Machine-learning estimates, not calculations

ML-predicted HSE06 run on theta-alumina, niobium atom occupying an aluminum lattice site complexed with a hydrogen interstitial defect (remark: shallow levels aren't counted) finished: transition level above valence band (+3/+1) = 2.61 eV
estimated HSE06 run on wurtzite GaN (P63mc), F on N's site next to Nb on Ga's site (remark: shallow levels aren't counted) finished: transition level above valence band (+3/+2) = 1.29 eV
ML-predicted HSE06 run on 3C-silicon carbide (F-43m), silicon vacancy complexed with an iron interstitial defect (remark: shallow levels aren't counted) finished: transition level above valence band (0/-1) = 2.05 eV
ML-HSE06 run on diamond cubic silicon, platinum on a lattice site complexed with a chromium interstitial defect (remark: shallow levels aren't counted) finished: transition level above valence band (+1/0) = 0.36 eV